Approximate values from a learned model for possibly hypothetical materials (not first-principles results):

Within an ML model of a learned potential, amorphous As51Ge8Ga9Te32 is found to have a mass per unit volume of 5.06 g/cm3.

Mg3HgCr8F48 [No. 2] was studied in ML-r2SCAN+U+rVV10, where its incompressibility equals 22.5 GPa.

Within an ML model of the study of a defect (r2SCAN, against HSE06's band edges), a F_i center in Ba2ZnO3 [No. 15] (remark: further charges may be stable) is found to have an E_f(defect) at EF = (EV + EC)/2 for the most favorable chemical potentials of 0.62 eV.

Pd(001) on CaO(001) (rock salt structure) was studied in ML-r2SCAN+rVV10 (remark: this method failed a lab check), where its work of separation equals 1.18 J m⁻².

Within an ML model of a dielectric-dependent hybrid with spin–orbit coupling, La0.5Y0.5ScO3/KTaO3, coherently strained to (001)-oriented La0.5Bi0.5LuO3 (remark: this method failed a lab check) is found to have a conduction band offset (second layer relative to the first layer) of -2.42 eV.

Ba6As3HCl2 [No. 166] was studied in ML-HSE06, where its high-frequency relative permittivity equals 5.58.

Within ML-r2SCAN, the (10-10) surface of ThIrZn [P-62m] is found to have a WF of 3.10 eV.

Within ML-r2SCAN, MoN2 [No. 205] is found to have a G-modulus of 189 GPa.

Within ML-r2SCAN+rVV10, amorphous Zn55N45 (2.406 g/cc) (remark: a learned potential made the glass) is found to have a Young's modulus of 131 GPa.

Within ML-r2SCAN with hybrid band edges, amorphous La2Hf2O7 on GaN (remark: a learned potential made the glass; this method failed a lab check) is found to have a conduction band offset (insulator relative to the semiconductor) of 1.84 eV.

Within ML-r2SCAN, Mo15N2ClO37 [No. 105] is found to have a heat of formation of -1.94 eV/atom.

InGaSb (In content 6.25%)/AlGaSb (Al content 18.75%), coherently strained to (001)-oriented InP was studied in ML-HSE06 with spin–orbit coupling (remark: this method failed a lab check), where its conduction band offset (second layer relative to the first layer) equals 0.08 eV.

a film of GaSb(110) (F-43m) on Na2Se(110) (Fm-3m), fit 2 was studied in ML-r2SCAN+rVV10 (remark: this method failed a lab check), where its work of separation equals 0.60 J m⁻².

Within ML-r2SCAN+rVV10 with HSE06 band edges, a H_i center in Ba2CaAs4 [No. 43] (at the defect's most favorable μ limit) (remark: further charges may be stable) is found to have a formation energy with the Fermi level at midgap of 1.05 eV.

Within ML-r2SCAN+rVV10, the HfNBr homobilayer (parent space group 59) (remark: this method failed a lab check) is found to have a work of separation of 0.254 J m⁻².

Within ML-r2SCAN+rVV10 with HSE06 band edges, the CuAl2(211) (I4/mcm)/SiO2(01-11) (P3_221) interface (remark: this method failed a lab check) is found to have an electron injection barrier of 3.05 eV.